Surrogate-model predictions

cubic Y2O3 [Ia-3], Si-on-Y substitution and the N interstitial on neighbouring sites by ML-HSE06 (remark: shallow levels aren't counted) => energy of the +4/+3 transition above the valence band top 0.66 eV
Hf0.5Zr0.5O2 in hafnia's polar orthorhombic form, with Hf and Zr in alternate (001) planes, Sc-on-Hf substitution adjacent to the La_Hf substitutional defect by estimated HSE06 (remark: shallow levels aren't counted) => position of the +1/0 level above the VBM 0.66 eV
4H-SiC [P63mc], single Al atom replacing C paired with the O-on-C substitution at nearest-neighbour distance by ML-estimated HSE06 (remark: shallow levels aren't counted) => ε(+2/+1) − E_V 0.47 eV
monoclinic HfO2, Ti at a site normally held by Hf paired with Mo on the Hf sublattice at nearest-neighbour distance by ML-predicted HSE06 (remark: shallow levels aren't counted) => location of ε(0/-1) above the valence band edge 3.72 eV
monoclinic ZrO2, single Mn interstitial paired with Sr on the Zr sublattice at nearest-neighbour distance by surrogate HSE06 (remark: shallow levels aren't counted) => -2/-3 level, VBM-referenced 4.97 eV
wurtzite GaN, substitutional Re on the Ga site paired with the Li-on-Ga substitution at nearest-neighbour distance by ML-HSE06 (remark: shallow levels aren't counted) => ε(+2/+1) − E_V 0.37 eV
theta-Al2O3 [C2/m], complex of substitutional Br on the O site and a single N interstitial at nearest-neighbour separation by ML-predicted HSE06 (remark: shallow levels aren't counted) => thermodynamic +1/0 level above the valence band 2.25 eV
Si-I, Bi on Si's site next to interstitial Li by estimated HSE06 (remark: shallow levels aren't counted) => +2/+1 level relative to the VBM 0.78 eV
hexagonal La2O3, Si_La-Na_i complex by surrogate HSE06 (remark: shallow levels aren't counted) => ε(+2/0) − E_V 4.54 eV
SiGe, ordered as zinc blende (the real alloy is random), Ba_Ge-Pd_Ge pair by estimated HSE06 (remark: shallow levels aren't counted) => +2/+1 charge-state transition energy above the VBM 0.03 eV
α-quartz GeO2, S-on-O substitution directly beside B occupying one Ge site by ML-HSE06 (remark: shallow levels aren't counted) => transition level for +1/0 relative to the VBM 2.41 eV
zinc-blende GaSb, nearest-neighbor pair of a vacant Sb site and Hf substituting for Ga by surrogate HSE06 (remark: shallow levels aren't counted) => ε(+2/0) − E_V 0.11 eV
diamond-cubic Ge [Fd-3m], Cu_i defect adjacent to P substituting for Ge by ML-HSE06 (remark: shallow levels aren't counted) => thermodynamic +2/0 level above the valence band 0.53 eV
wurtzite ZnO [P63mc], complex of Ba in place of one Zn atom and a N interstitial by ML-HSE06 (remark: shallow levels aren't counted) => E(+1/0) − E_VBM 1.12 eV
2H-AlN, complex of a single Be atom replacing Al and C substituting for Al at nearest-neighbour separation by ML-predicted HSE06 (remark: shallow levels aren't counted) => ε(+1/0) above the valence band maximum 1.04 eV
β-Si3N4, Na_Si-Y_Si pair by estimated HSE06 (remark: shallow levels aren't counted) => E(0/-1) − E_VBM 1.1 eV
2H-MoS₂ [#194], defect pair of a F-on-S substitution and interstitial vanadium by ML-predicted HSE06 (remark: shallow levels aren't counted) => (0/+) thermodynamic transition level above the valence band edge 1 eV
periclase (MgO), titanium replacing a magnesium atom beside antimony on the magnesium site by ML-predicted HSE06 (remark: shallow levels aren't counted) => location of ε(+4/+3) above the valence band edge 2.23 eV
bixbyite In2O3, P on In's site next to a vacancy of In by ML-predicted HSE06 (remark: shallow levels aren't counted) => +2/+1 level, VBM-referenced 1.58 eV
zinc-blende GaAs, vacancy left by a missing As atom adjacent to the Cr_i defect by ML-predicted HSE06 (remark: shallow levels aren't counted) => position of the +1/0 level above the VBM 0.63 eV
antiferrodistortive SrTiO3, Hf on the Ti sublattice adjacent to the C_O substitutional defect by surrogate HSE06 (remark: shallow levels aren't counted) => (+6/+4) level measured from the valence band maximum 1.93 eV
quartz (SiO2) [P3221], Be on Si's site next to S on O's site by ML-predicted HSE06 (remark: shallow levels aren't counted) => thermodynamic +1/0 level above the valence band 2.3 eV
cubic CaF2, nearest-neighbor pair of interstitial Cr and a Ca vacancy by ML-predicted HSE06 (remark: shallow levels aren't counted) => transition level above valence band (0/-1) 5.51 eV
bixbyite Sc2O3, Mn_Sc substitution next to N in place of one O atom by ML-estimated HSE06 (remark: shallow levels aren't counted) => ε(+4/+3) referenced to the valence band edge 0.7 eV
C [Fd-3m], 1NN complex of the Sb-on-C substitution with Bi substituting for C by estimated HSE06 (remark: shallow levels aren't counted) => +2/+1 level relative to the VBM 1.87 eV
hexagonal boron nitride, vanadium interstitial next to a C atom occupying a B lattice site by ML-predicted HSE06 hybrid DFT (remark: shallow levels aren't counted) => (2+/+) charge transition level above the VBM 1.68 eV
cubic BAs, Si substituting for B beside S substituting for As by estimated HSE06 (remark: shallow levels aren't counted) => transition level above valence band (+2/0) 0.92 eV
β-Ga2O3 [C2/m], tungsten replacing a gallium atom paired with an extra, interstitial iron atom by ML-HSE06 (remark: shallow levels aren't counted) => ε(+2/+1) − E_V 2.89 eV
InGaZnO4 [P2/m], first-neighbour pair formed by Na on the In sublattice and one Be atom in place of a host Ga atom, an ordered alloy by estimated HSE06 (remark: shallow levels aren't counted) => position of the -2/-3 level above the VBM 1.7 eV